Learned estimates of DFT results for materials that may not exist

ML-r2SCAN+rVV10 run on triclinic C₁₀H₉AgF₃N₃O₃S in P-1, #2 finished: Debye characteristic temperature = 249 K
ML-r2SCAN run on monoclinic Ba₆Na₂ZrTe₅O₈ in P2, #3 finished: total IR intensity = 10566 km/mol
ML-r2SCAN run on monoclinic Gd₂Lu₃ScRh₂O₁₂ in C2/c, #15 finished: mean atomic volume = 12 Å³/atom
ML-HSE06 + spin-orbit coupling run on Al₀.₇₅Ga₀.₂₅Sb/In₀.₂₅Al₀.₅₆₂₅Ga₀.₁₈₇₅As₀.₂₅Sb₀.₇₅ heterostructure (substrate: Al₀.₄₃₇₅Ga₀.₅₆₂₅Sb(001)) finished: estimated energy gap of In₀.₂₅Al₀.₅₆₂₅Ga₀.₁₈₇₅As₀.₂₅Sb₀.₇₅ = 1.1 eV
ML-r2SCAN + spin-orbit coupling run on monoclinic RbLa₂NbS₃O₃ in C2/m, #12 finished: energy separation of the spin-split valence bands = 0.0 meV
ML-r2SCAN run on Zr7MnFeCuRhO19 in P-1 finished: electron DOS mass mde = 11 m_e
ML-r2SCAN run on Ca2Rh2Al3 in C2/m finished: smallest principal plasma frequency = 2.9 eV
ML-r2SCAN run on tetragonal Sc₅Ni₄Pt in P4/mmm, #123 finished: average interband contribution to Im(ε) in the 800–2500 nm range = 11
ML-r2SCAN shifted to the HSE06 gap + spin-orbit coupling run on rhombohedral Ca₃Y₂Se₆ in R-3m, #166 finished: refractive index n in the crystallographic c direction at λ = 589 nm = 2.5
ML-r2SCAN+rVV10 run on Ba2NaCdAg3Se5 in P3m1 finished: energy distance from the lowest conduction band to the next = 0.9 eV
ML-r2SCAN run on tetragonal Ca₈Ge₅P in I-4, #82 finished: ε″ (interband, 3 eV) = 12
ML-r2SCAN with HSE06 band edges run on tetragonal Ag₂AlInSe₄ in I-4, #82, Se vacancy, in the growth limit that most favours this defect (remark: further charges may be stable) finished: defect formation energy of the +2 charge state for EF at the valence band edge = 1.0 eV
ML-r2SCAN run on triclinic ZnSe₂O₇ in P-1, #2 finished: average energy of the polar longitudinal-optic modes = 49 meV
ML-r2SCAN run on tetragonal HfNb₂Pd₃ in P4/mmm, #123 finished: second-order elastic constant C12 = 95 GPa
ML-r2SCAN run on AgScGeSe4 in I-4 finished: highest infrared intensity among the vibrational modes = 554 km/mol
ML-r2SCAN+U shifted to the HSE06 gap run on WAsO5 in P212121 finished: static electronic birefringence = 0.20